At the ML-r²SCAN+rVV10 level, amorphous Fe68Al32 oxynitride with 13% N (remark: a learned potential made the glass) shows an elastic modulus of 122 GPa.
At the ML-r²SCAN level, amorphous Fe52B27Hf16Mg5 (remark: a learned potential made the glass; the modulus is about 15% above a fully relaxed glass's) shows an elastic modulus of 156 GPa.
At the ML-r²SCAN+rVV10 level, amorphous In₀.₇₉Zr₀.₂₁OxNy (N/(N+O) = 0.28) (remark: a learned potential made the glass) shows an elastic modulus of 112 GPa.
At the ML-r²SCAN level, amorphous B₂₉Fe₄₁Si₃₀ (remark: a learned potential made the glass; the modulus is about 15% above a fully relaxed glass's) shows an elastic modulus of 202 GPa.
According to ML-r²SCAN+rVV10, amorphous Zr₀.₇₉Ge₀.₂₁O₂ (remark: a learned potential made the glass) has an elastic modulus of 125 GPa.
At the ML-r²SCAN+rVV10 level, amorphous Hf₀.₆₁La₀.₂₃Si₀.₁₆OxNy (N/(N+O) = 0.5) (remark: a learned potential made the glass) shows an elastic modulus of 129 GPa.
According to ML-r²SCAN, amorphous Fe77Ir16Cr7 (remark: a learned potential made the glass; the modulus is about 15% above a fully relaxed glass's) has an elastic modulus of 146 GPa.
According to ML-r²SCAN+rVV10, amorphous Mg₀.₂₅Se₀.₇₅ (remark: a learned potential made the glass) has an elastic modulus of 24.3 GPa.
At the ML-r²SCAN+rVV10 level, amorphous Ge79Zr14Nb7 oxide (remark: a learned potential made the glass) shows an elastic modulus of 51.7 GPa.
According to ML-r²SCAN+rVV10, amorphous Hf62Al25Ba13 oxynitride with 29% N (remark: a learned potential made the glass) has an elastic modulus of 126 GPa.
At the ML-r²SCAN level, amorphous Zr66Ti28Co6 (remark: a learned potential made the glass; the modulus is about 15% above a fully relaxed glass's) shows an elastic modulus of 68 GPa.
At the ML-r²SCAN+rVV10 level, amorphous C–H (50 at.% C and 50 at.% H, ρ = 2.168 g/cm³) (remark: a learned potential made the glass) shows an elastic modulus of 246 GPa.
According to ML-r²SCAN+rVV10, amorphous Ag₈Nb₂₂S₄₇Te₂₃ (remark: a learned potential made the glass) has an elastic modulus of 34.8 GPa.
According to ML-r²SCAN+rVV10, amorphous Mo86Mg14 oxide (remark: a learned potential made the glass) has an elastic modulus of 43.5 GPa.
According to ML-r²SCAN+rVV10, amorphous Zn₀.₈₄Al₀.₁₆O₁.₀₈ (remark: a learned potential made the glass) has an elastic modulus of 92 GPa.
According to ML-r²SCAN+rVV10, amorphous Ge₂₉Sb₂₄Se₂₃Te₂₄ (remark: a learned potential made the glass) has an elastic modulus of 26.2 GPa.